Surrogate-model predictions

CoSi2 (111)/Bi2O2Se (101) interface by ML-estimated r²SCAN+rVV10 (remark: this method failed a lab check: work of separation) -> work of separation (WoS) 1.3 J m-2
YPt3 (100)/TaRu (101) interface by ML-estimated r²SCAN+rVV10 -> work of separation (WoS) 4.9 J m-2
MoC (11-20)/TaO2 (101) interface by ML-estimated r²SCAN+rVV10 -> work of separation (WoS) 4.1 J m-2
In (110)/Tm (10-10) interface by ML-estimated r²SCAN+rVV10 -> work of separation (WoS) 2.5 J m-2